These calculated values have been blurred a little, so none is exact

Calculations on Ta migration by the vacancy mechanism in ZrO2 in P21/c (monoclinic, on Zr's site, paired with a vacancy of Zr, charge -3) with approximate r2SCAN yield a migration barrier (along [0 0 1]) of 3.59 eV.